This document contains no calculations or measurements, only machine-learned estimates of what each named method would give. Some random noise has been added.

For a single vanadium interstitial at the interface of Zr5Ge3 on Si(110) (remark: an idealized interface), the ML-predicted r2SCAN segregation energy (dopant energy at the best interface site minus that inside the semiconductor) is about -2.2 eV.
The interfacial dopant segregation energy that ML-predicted r2SCAN assigns to one sulfur atom in place of a host Si atom at the interface of Ta on Si(100) (remark: an idealized interface) is -2.2 eV.
Note that the ML-predicted r2SCAN interfacial segregation energy for interstitial gold at the interface between Ca and Si(100) (remark: an idealized interface) is about -4.5 eV.
The ML-predicted r2SCAN interfacial dopant segregation energy for an extra platinum atom between lattice sites at the boundary between Si(110) and a film of ScGe (remark: an idealized interface) is -1.8 eV.
This section concerns the Te_Si substitutional defect at the interface of Zn on SiGe(110) (remark: an idealized interface), whose bulk-to-interface transfer energy (dopant energy at the best interface site minus that in the semiconductor) in ML-predicted r2SCAN is -2.2 eV.
The ML-predicted r2SCAN functional places the segregation energy (minimum dopant energy over interface sites minus its energy within the semiconductor) for an interface between a-Hf0.7Ga0.3O1.85 and SiGe3(001) containing a single silver interstitial (remark: an idealized interface; a learned potential made the glass) at about -1.7 eV.
We report the ML-predicted r2SCAN interfacial segregation energy (energy at the preferred interface site, taking the semiconductor interior as zero) for one beryllium atom in place of a host Si atom at the plane of contact between Pt2Ge and Si(111) (remark: an idealized interface) as about -2.01 eV.
